Estimated by a model fitted to DFT

Task: estimate the ML-estimated r²SCAN+rVV10 result for Ir(001) on ZrO2(110) (polar orthorhombic hafnia structure) (remark: this method failed a lab check: a work of adhesion's change between two substrates).
Answer: separation work 1.82 J/m^2

Task: estimate the ML-estimated r²SCAN+rVV10 result for an I4/mmm titanium trialuminide (001)/Cmcm BaPd(010) junction.
Answer: ideal work of separation (W_sep) 1.34 J/m^2

Task: estimate the ML-estimated r²SCAN+rVV10 result for an I4/mmm indium(110)/Ccce AuSn4(010) junction.
Answer: ideal work of separation (W_sep) 0.86 J/m^2

Q: What does ML-estimated r²SCAN+rVV10 give for R-3m As(0001) on P21/m TaS3(10-1)?
A: The ideal work of separation (W_sep) is 0.25 J/m^2.

Q: What does ML-estimated r²SCAN+rVV10 give for a Pm-3m TiIr3(110)/P21/c molybdenum dioxide (010) junction?
A: The ideal work of separation (W_sep) is 2.32 J/m^2.

Q: What does ML-estimated r²SCAN+rVV10 give for an I4/mmm indium(110)/P4/mmm TaRu(110) junction?
A: The ideal work of separation (W_sep) is 2.79 J/m^2.

Q: What does ML-estimated r²SCAN+rVV10 give for P63/mmc Hf(0001) on R-3m GeSb2Te4(0001) (remark: this method failed a lab check: work of separation)?
A: The ideal work of separation (W_sep) is 1.88 J/m^2.

Task: estimate the ML-estimated r²SCAN+rVV10 result for an I4/m Nb5Te4(100)/I-4 Ti3Ge(110) junction.
Answer: ideal work of separation (W_sep) 1.3 J/m^2

Task: estimate the ML-estimated r²SCAN+rVV10 result for a P63/mmc neodymium(0001)/I4/mcm copper dialuminide (110) junction.
Answer: ideal work of separation (W_sep) 2.59 J/m^2

Task: estimate the ML-estimated r²SCAN+rVV10 result for a P63/mmc rhenium(10-10)/Cmcm zirconium monosilicide (010) junction.
Answer: ideal work of separation (W_sep) 4.59 J/m^2

Task: estimate the ML-estimated r²SCAN+rVV10 result for a R-3m cadmium chloride (0001)/P63mc lead iodide (0001) junction.
Answer: ideal work of separation (W_sep) 0.17 J/m^2

Task: estimate the ML-estimated r²SCAN+rVV10 result for a P-6m2 molybdenum phosphide (10-10)/Fm-3m cobalt disilicide (111) junction.
Answer: ideal work of separation (W_sep) 2.35 J/m^2

Q: What does ML-estimated r²SCAN+rVV10 give for a Cmmm BiTi8O7(010)/Pm-3m HoRh(110) junction?
A: The ideal work of separation (W_sep) is 2.15 J/m^2.

Task: estimate the ML-estimated r²SCAN+rVV10 result for a F-43m aluminum phosphide (110)/P6/mmm lithium nitride (10-10) junction.
Answer: ideal work of separation (W_sep) 1.57 J/m^2

Task: estimate the ML-estimated r²SCAN+rVV10 result for P63/mmc Na3Sb(10-10) on P42/mnm ZnSb2O6(101).
Answer: ideal work of separation (W_sep) 1.33 J/m^2

Q: What does ML-estimated r²SCAN+rVV10 give for a P42/mnm molybdenum dioxide (001)/Fm-3m potassium iodide (110) junction (remark: this method failed a lab check: work of separation)?
A: The ideal work of separation (W_sep) is 0.53 J/m^2.

Task: estimate the ML-estimated r²SCAN+rVV10 result for an I4/mcm Ta2Ni(110)/P63/mmc SrCuAs(0001) junction (remark: this method failed a lab check: work of separation).
Answer: ideal work of separation (W_sep) 1.25 J/m^2

Q: What does ML-estimated r²SCAN+rVV10 give for the interface between iridium(001) and diamond-type carbon(111) (remark: this method failed its lab check)?
A: The separation work is 2.86 J/m^2.

Q: What does ML-estimated r²SCAN+rVV10 give for a P6/mmm ytterbium disilicide (11-20)/P4/mmm platinum manganese (110) junction?
A: The ideal work of separation (W_sep) is 2.79 J/m^2.

Task: estimate the ML-estimated r²SCAN+rVV10 result for a R-3c lanthanum aluminate (10-14)/Imma Ca3GeO(121) junction.
Answer: ideal work of separation (W_sep) 1.09 J/m^2

Task: estimate the ML-estimated r²SCAN+rVV10 result for Fm-3m LaBi(100) on Fm-3m NbN(100).
Answer: ideal work of separation (W_sep) 1.17 J/m^2

Q: What does ML-estimated r²SCAN+rVV10 give for a P4/mmm BaNb4O6(001)/Fm-3m SnF3(100) junction (remark: this method failed a lab check: work of separation)?
A: The ideal work of separation (W_sep) is 1.01 J/m^2.

Q: What does ML-estimated r²SCAN+rVV10 give for a Pnma trinickel boride (001)/P-6m2 tungsten carbide (10-11) junction?
A: The ideal work of separation (W_sep) is 4.74 J/m^2.

Task: estimate the ML-estimated r²SCAN+rVV10 result for a P6/mmm ThNi2(10-11)/P-421c tetrapalladium sulfide (001) junction.
Answer: ideal work of separation (W_sep) 3.83 J/m^2